ML estimates for materials that may not exist (not simulated directly).

crystal	method	remark	result
Ga0.8125In0.1875As/In0.125Ga0.875As0.125Sb0.875 grown on In0.25Ga0.75As(001)	ML-HSE06 with spin–orbit coupling	this method failed a lab check	conduction-band offset (In0.125Ga0.875As0.125Sb0.875 minus In0.1875Ga0.8125As) 0.46 eV
GaAs0.1875Sb0.8125/ZnSe on GaSb(001)	ML-HSE06 with spin–orbit coupling	this method failed a lab check	conduction-band offset (ZnSe minus GaAs0.1875Sb0.8125) -0.05 eV
InP/In0.75Ga0.25As0.875P0.125 on InAs0.5625P0.4375(001)	ML-HSE06 with spin–orbit coupling	this method failed a lab check	conduction-band offset (In0.75Ga0.25As0.875P0.125 minus InP) -0.38 eV
Al0.4375Ga0.5625As0.5Sb0.5/InP on GaAs(110)	ML-HSE06 with spin–orbit coupling	this method failed a lab check	conduction-band offset (InP minus Al0.4375Ga0.5625As0.5Sb0.5) -0.27 eV
indium arsenide/Ga0.75In0.25As grown on GaSb(001)	ML-HSE06 with spin–orbit coupling	this method failed a lab check	conduction-band offset (In0.25Ga0.75As minus InAs) 0.09 eV
Al0.625Ga0.375As0.875Sb0.125/AlP0.0625As0.9375 grown on GaAs0.9375Sb0.0625(001)	ML-HSE06 with spin–orbit coupling	this method failed a lab check	conduction-band offset (AlAs0.9375P0.0625 minus Al0.625Ga0.375As0.875Sb0.125) -0.23 eV
InSb0.0625As0.9375/In0.6875Ga0.3125As0.5625Sb0.4375 grown on In0.75Al0.25As(001)	ML-HSE06 with spin–orbit coupling	this method failed a lab check	conduction-band offset (In0.6875Ga0.3125As0.5625Sb0.4375 minus InAs0.9375Sb0.0625) 0.30 eV
In0.5Ga0.5As0.5Sb0.5/indium arsenide grown on In0.25Al0.75As(001)	ML-HSE06 with spin–orbit coupling	this method failed a lab check	conduction-band offset (InAs minus In0.5Ga0.5As0.5Sb0.5) -0.52 eV